Calculated results with some random noise added

## baddeleyite-type hafnia, complex of carbon incorporated on the oxygen sublattice and carbon incorporated on the oxygen sublattice
approximate HSE06 results
remark: a level of C_O–C_O may be missing
association energy (C$_{O}$′ + C$_{O}$′ -> (C$_{O}$–C$_{O}$)′′, positive = bound): 2.14 eV